# Approximate values from a learned model for possibly hypothetical materials (not calculations)

At the ML-HSE level, a Ti2PoO6(31-1) slab (space group C2/c, no. 15) (from the bulk band edges) shows an ionization potential of 7.6 eV. According to ML-r²SCAN, a Li3NaGeO4(110) slab (space group I41/a, no. 88) (from the bulk band edges) has an ionization potential of 5.5 eV.